Machine-learning estimates, not calculations

ML-estimated r²SCAN+rVV10 predicts that Pmn21 Cu2MgSiS4(010) on Pmn21 Cu3AsS4(010) has a work of interfacial separation of 0.85 J/m².